amorphous Ge70Te30 (at.%)
functional: ML-r2SCAN with HSE06's shift
remark: a learned potential made the glass; this method failed a lab check
predicted Tauc-plot optical bandgap: 0.33 eV

amorphous Si0.91Mg0.09O1.461N0.299
functional: ML-r2SCAN with HSE06's shift
remark: a learned potential made the glass; this method failed a lab check
predicted Tauc-plot optical bandgap: 5.98 eV

amorphous (ZrO2)0.883(La2O3)0.117
functional: ML-r2SCAN with HSE06's shift
remark: a learned potential made the glass; this method failed a lab check
predicted Tauc-plot optical bandgap: 5.17 eV

amorphous 60Al2O3·25.6ZrO2·14.4SiO2
functional: ML-r2SCAN with HSE06's shift
remark: a learned potential made the glass; this method failed a lab check
predicted Tauc-plot optical bandgap: 5.64 eV